Estimated by a model fitted to DFT

According to ML-estimated HSE06, the first-neighbour pair formed by one Mg atom in place of a host Ge atom and the Si-on-Ge substitution in alpha-quartz GeO2 (P3121) has a binding energy for Mg_Ge(-2) + Si_Ge(0) → Mg_Ge–Si_Ge(-2) of 0.14 eV.
At the ML-predicted HSE06 level, Ge at a site normally held by Si adjacent to Zn substituting for Si in beta-Si3N4 (P63/m) shows a binding energy (positive if they attract) (Ge_Si(0) + Zn_Si(-2) → Ge_Si–Zn_Si(-2)) of -0.05 eV.
At the ML-HSE06 level, Hf substituting for Ga next to the Sc_Ga substitutional defect in zinc-blende GaP shows a complex binding energy, Hf_Ga(+1) + Sc_Ga(0) → Hf_Ga–Sc_Ga(+1) of 0.06 eV.
At the surrogate HSE06 level, one F atom in an interstitial position in the first coordination shell of one C atom in place of a host O atom in litharge-type SnO shows an energy released by the reaction C_O(0) + F_i(-1) → C_O–F_i(-1) of 0.51 eV.
At the ML-predicted HSE06 level, Pt on C's site next to interstitial H in 4H-SiC shows a pair binding energy (Pt_C(-1) + H_i(-1) → Pt_C–H_i(-2)) of 0.76 eV.
At the ML-HSE06 level, the 1NN complex of substitutional Ta on the Be site with a single N atom replacing O in wurtzite BeO (P63mc) shows a fixed-charge binding energy (q = +2) of 3.62 eV.
At the estimated HSE06 level, a vacancy of Ga next to interstitial O in alpha-GaN shows a defect-pair binding energy for v_Ga(+1) + O_i(+1) → v_Ga–O_i(+2) of 2.55 eV.
According to estimated HSE06, an interstitial Li atom adjacent to the Ga_Zn substitutional defect in wurtzite ZnO has a complex binding energy, Ga_Zn(+1) + Li_i(+1) → Ga_Zn–Li_i(+2) of -0.56 eV.
At the ML-HSE06 level, the La_Ge-S_Ge pair in diamond-cubic Ge shows a binding energy (positive if they attract) (La_Ge(-1) + S_Ge(+1) → La_Ge–S_Ge(0)) of 1.46 eV.
At the ML-HSE06 level, a nearest-neighbor pair of Hf in place of one Zr atom and As on the Zr site in monoclinic ZrO2 (P21/c) shows a binding energy when E_F lies at the host's own trapped hole's level of 0.03 eV.
According to ML-estimated HSE06, a nearest-neighbor pair of a nickel atom at an interstitial site and a titanium atom occupying a gallium site in β-Ga2O3 has a binding energy (positive if they attract) (Ti_Ga(+1) + Ni_i(0) → Ti_Ga–Ni_i(+1)) of 0.13 eV.
According to ML-estimated HSE06, a complex of arsenic substituting for hafnium and substitutional scandium on the hafnium sublattice in monoclinic HfO2 has a binding energy for As_Hf(+1) + Sc_Hf(-1) → As_Hf–Sc_Hf(0) of 0.37 eV.
According to ML-predicted HSE06, the Cr interstitial in the first coordination shell of the Be_C substitutional defect in cubic diamond (C) has a charge-neutral pair binding energy of 7.97 eV.
At the ML-predicted HSE06 level, Ba on Al's site next to Be on Al's site in alpha-Al2O3 (R-3c) shows a binding energy (positive if they attract) (between neutral defects) of 1.79 eV.
According to ML-estimated HSE06, the Ge_Al-Mg_Al pair in rhombohedral LaAlO3 (R-3c) has a binding energy (attraction positive) for Ge_Al(+1) + Mg_Al(+1) → Ge_Al–Mg_Al(+2) of 0.02 eV.
According to ML-predicted HSE06, N on the S site paired with an Y_Mo substitution in molybdenite (MoS2) (P63/mmc) has a defect-pair binding energy for N_S(-1) + Y_Mo(-1) → N_S–Y_Mo(-2) of 0.1 eV.
According to surrogate HSE06, a C atom occupying a B site next to Re on the B site in BN (F-43m) has a charge-neutral pair binding energy of 1.8 eV.
At the ML-HSE06 level, a Co atom at an interstitial site next to an extra, interstitial Fe atom in diamond cubic Si (Fd-3m) shows a fixed-charge binding energy for Co_i(0) + Fe_i(0) → Co_i–Fe_i(0) of 0.34 eV.
At the ML-predicted HSE06 level, one Sc atom in place of a host Zn atom adjacent to a single B atom replacing In in InGaZnO4 (P2/m) (an ordered alloy) shows an energy gain upon B_In(0) + Sc_Zn(+1) → B_In–Sc_Zn(+1) of 0.26 eV.
At the estimated HSE06 level, Se on the O sublattice next to interstitial N in HfZrO4 (Pc) (an ordered alloy) shows a binding energy evaluated at the host's own trapped hole's level of -3.02 eV.
According to ML-predicted HSE06, Y at a Hf site beside substitutional Fe on the Hf sublattice in zircon-type HfSiO4 has a binding energy for Fe_Hf(-1) + Y_Hf(-1) → Fe_Hf–Y_Hf(-2) of -0.25 eV.
At the ML-estimated HSE06 level, the N_i defect directly beside substitutional Se on the O site in tetragonal SrTiO3 shows a neutral binding energy of -0.01 eV.
According to surrogate HSE06, Be on La's site next to interstitial H in hexagonal La2O3 has a binding energy for all-neutral constituents of 4.84 eV.
At the ML-HSE06 level, Si at an O site beside a Ca_Zr substitution in zircon, ZrSiO4 shows a binding energy for E_F pinned at the valence band's top of 2.05 eV.
At the surrogate HSE06 level, Sb on Ge's site next to interstitial Na in zinc-blende SiGe (F-43m) (an ordered alloy) shows a complex binding energy, Sb_Ge(+1) + Na_i(+1) → Sb_Ge–Na_i(+2) of -0.29 eV.
According to ML-predicted HSE06, the Cu_i-K_i pair in α-quartz SiO2 has a fixed-charge binding energy for Cu_i(+2) + K_i(+1) → Cu_i–K_i(+3) of -1.35 eV.
At the ML-HSE06 level, a complex of an interstitial Li atom and an interstitial C atom at nearest-neighbour separation in bulk 2H-WSe2 shows a binding energy with the Fermi level at the valence band's top of -0.52 eV.
According to ML-predicted HSE06, the B_Ga-F_i complex in zinc-blende GaAs has a neutral binding energy of 0.25 eV.
At the surrogate HSE06 level, an extra, interstitial H atom beside a Co interstitial in MgO (Fm-3m) shows a fixed-charge binding energy for Co_i(+3) + H_i(+1) → Co_i–H_i(+4) of -1.06 eV.
According to ML-HSE06, Nb substituting for Al in the first coordination shell of the Zr_Al substitutional defect in wurtzite AlN has a stabilization energy of the pair in Nb_Al(0) + Zr_Al(0) → Nb_Al–Zr_Al(0) of 1.05 eV.
According to ML-HSE06, one Ag atom in place of a host Cu atom next to Sc substituting for Cu in cuprite (Cu2O) has a binding energy for E_F pinned at the valence band's top of 0.02 eV.
According to ML-predicted HSE06, an extra N atom between lattice sites next to an extra Mn atom between lattice sites in rutile TiO2 has a binding energy for all-neutral constituents of 1.45 eV.